Estimated by a model fitted to DFT

ML-estimated HSE06 gives substitutional N on the P sublattice paired with substitutional W on the Ga sublattice in zinc-blende GaP in F-43m (remark: shallow levels aren't counted) a position of the 0/-1 level above the VBM of 1.79 eV.

ML-estimated HSE06 predicts that C on O's site next to interstitial N in bixbyite Y2O3 (remark: shallow levels aren't counted) has a location of ε(-1/-2) above the valence band edge of 4.67 eV.

ML-estimated HSE06 predicts that the Sr_Si-Zr_Si pair in alpha-quartz SiO2 in P3221 has a binding energy (positive if they attract) (Sr_Si(-2) + Zr_Si(0) → Sr_Si–Zr_Si(-2)) of 0.1 eV.

ML-r2SCAN gives S on the O site paired with a O vacancy [+2] in ZrO2 (tetragonal) a migration energy of 1.53 eV.

estimated HSE06 gives a vacancy of O next to interstitial Na in monoclinic HfO2 in P21/c a complex binding energy, v_O(+2) + Na_i(+1) → v_O–Na_i(+3) of -0.13 eV.

ML-estimated HSE06 gives interstitial H next to an extra, interstitial Li atom in zinc-blende GaAs (remark: shallow levels aren't counted) a location of ε(+2/0) above the valence band edge of 0.39 eV.

surrogate HSE06 predicts that the Ge-on-Si substitution next to an extra H atom between lattice sites in 4H-SiC in P63mc has an energy gain upon Ge_Si(0) + H_i(+1) → Ge_Si–H_i(+1) of 0.14 eV.

ML-estimated HSE06 gives the As_O-N_O complex in beta-Ga2O3 in C2/m a defect-pair binding energy for As_O(+1) + N_O(+1) → As_O–N_O(+2) of 2.18 eV.

ML-estimated HSE06 gives the nearest-neighbour configuration of substitutional C on the La site and C on the La sublattice in hexagonal La2O3 a binding energy (positive if they attract) (between neutral defects) of 3.64 eV.

surrogate HSE06 gives one Na atom in an interstitial position adjacent to Hf occupying one Zn site in ZnTe in F-43m a binding energy in the neutral charge state of 0.23 eV.

estimated HSE06 gives a complex of Ti replacing a Hf atom and Zn replacing a Zr atom in HfZrO4 in Pc (an ordered alloy) a binding energy (positive if they attract) (Ti_Hf(0) + Zn_Zr(+1) → Ti_Hf–Zn_Zr(+1)) of 0.43 eV.

ML-predicted HSE06 gives Mn on Ga's site next to interstitial Mn in zinc-blende GaSb in F-43m a fixed-charge binding energy for Mn_Ga(0) + Mn_i(+1) → Mn_Ga–Mn_i(+1) of 0.89 eV.

surrogate HSE06 predicts that a nearest-neighbor pair of a H_i interstitial and a chromium atom at an interstitial site in zinc-blende InP has a fixed-charge binding energy for Cr_i(+1) + H_i(+1) → Cr_i–H_i(+2) of -0.04 eV.

ML-predicted HSE06 gives Cl substituting for N next to an extra Cl atom between lattice sites in wurtzite AlN in P63mc a binding energy associated with Cl_N(+2) + Cl_i(-1) → Cl_N–Cl_i(+1) of 1.79 eV.

estimated r2SCAN predicts that Fe migration by the interstitial mechanism in HfSiO4 in I41/amd (zircon-type, charge +2) has a diffusion barrier of 0.55 eV.

estimated HSE06 predicts that substitutional Si on the Sr site next to substitutional O on the Sr site in tetragonal SrTiO3 has a charge-neutral pair binding energy of 1.78 eV.

ML-estimated HSE06 gives the 1NN complex of one C atom in place of a host O atom with C on the O sublattice in wurtzite ZnO (remark: shallow levels aren't counted) a charge transition level (+4/+3) below the conduction band minimum of 2.36 eV.

estimated HSE06 predicts that C on O's site next to Y on In's site in bixbyite In2O3 (remark: shallow levels aren't counted) has a ε(+4/+2) above the valence band maximum of 2.22 eV.

ML-HSE06 gives the Cu_i defect in the first coordination shell of the Cr interstitial in rutile SnO2 an energy lowering upon pairing, Cr_i(0) + Cu_i(+1) + e⁻ → Cr_i–Cu_i(0) of 0.74 eV.

ML-estimated HSE06 gives a nearest-neighbor pair of a H interstitial and substitutional Ta on the In sublattice in CuAu-I ordered InGaAs2 in P-4m2 (an ordered alloy) (remark: shallow levels aren't counted) a distance of the +2/+1 level below the conduction band of 0.56 eV.

ML-HSE06 predicts that B substituting for C next to Si on the C site in diamond has a binding energy for E_F pinned at the valence band's top of 0.58 eV.

estimated r2SCAN gives the +2 state of interstitial S in wurtzite BeO a migration energy of 1.9 eV.

estimated HSE06 gives the nearest-neighbour pair of a single Si atom replacing Al and a single Fe atom replacing Al in α-Al2O3 an equilibrium binding energy at mid-gap of 0.43 eV.

ML-HSE06 gives La on Si's site next to interstitial H in sinoite (Si2N2O) a pair binding energy at total charge 0 of 1.94 eV.